This document contains no calculations or measurements, only machine-learned estimates of what each named method would give. Some random noise has been added.

For the interface segregation energy for substitutional N on the Si site where BeAu (relaxed from COD 1510595) meets Si(100) (remark: an idealized interface), the ML-estimated r2SCAN meta-GGA value is -1.9 eV.
The ML-estimated r2SCAN meta-GGA prediction for the bulk-to-interface transfer energy (dopant energy at the best interface site minus that in the semiconductor) of an interstitial Mo atom in the interfacial region of Be/Si(110) (remark: an idealized interface) is -2.4 eV.
ML-estimated r2SCAN meta-GGA puts the segregation energy (final minus initial energy as the dopant leaves the semiconductor interior for the best interface site) for interstitial Ni at the plane of contact between ZrGe2 and Si(100) (remark: an idealized interface) at -1.39 eV.
Evaluating the bulk-to-interface segregation energy for the Mn interstitial in the interfacial region of Ru (hcp)/SiGe(100) (remark: an idealized interface) with ML-estimated r2SCAN meta-GGA gives -2.4 eV.
With exchange and correlation described by ML-estimated r2SCAN meta-GGA, the dopant segregation energy (positive if the dopant prefers the semiconductor interior to every interface site) for Zn occupying one Si site at the boundary between Si(100) and a film of PdSn3 (relaxed from COD 1536193) (remark: an idealized interface) is about -1.8 eV.
The ML-estimated r2SCAN meta-GGA data give the solute segregation energy (energy with the dopant at its preferred interface site less that with it in the semiconductor) for a single Ag interstitial at the plane of contact between Ni2Ge and Si(110) (remark: an idealized interface) as -1.72 eV.
ML-estimated r2SCAN meta-GGA predicts the dopant segregation energy (best interface site relative to the semiconductor interior, negative if the interface is preferred) for Se occupying one Ge site located at the Ge(100)/Ti boundary (remark: an idealized interface) to be -3.4 eV.
For a system consisting of the Mo interstitial at the buried interface of FeB4 (relaxed from COD 1512396)-covered Si(110) (remark: an idealized interface), the ML-estimated r2SCAN meta-GGA dopant segregation energy is about -1.8 eV.
Result for a substitutional In atom at the interface between Nb3Ge (A15) and Si(100) (remark: an idealized interface), ML-estimated r2SCAN meta-GGA level, segregation energy (negative when the best interface site is more stable than a site inside the semiconductor): about -1.6 eV.
For substitutional As on the Si site at the interface of Si(111) with an overlayer of ZrGe (remark: an idealized interface), ML-estimated r2SCAN meta-GGA gives the segregation energy per atom (most stable interface position minus a position inside the semiconductor) as -0.85 eV.
The predicted minimum segregation energy (interface minus semiconductor interior, at the most favourable site) for Se occupying one Ge site at the interface of Ge(100) with an overlayer of TiAl2 (remark: an idealized interface), using ML-estimated r2SCAN meta-GGA, is -2.6 eV.
